## TaCoB (space group Cmcm)
ML-r2SCAN results
root mean square (RMS) electron velocity on the Fermi surface: 3.4 ×10⁵ m/s

## Pt9Cu3ZnYb3La4 (space group No. 25)
ML-r2SCAN results
root mean square (RMS) electron velocity on the Fermi surface: 2.3 ×10⁵ m/s

## PtVAs (space group No. 62)
ML-r2SCAN results
root mean square (RMS) electron velocity on the Fermi surface: 2.5 ×10⁵ m/s

## Sc6TeAs5 (space group C2/m)
ML-r2SCAN results
root mean square (RMS) electron velocity on the Fermi surface: 6.4 ×10⁵ m/s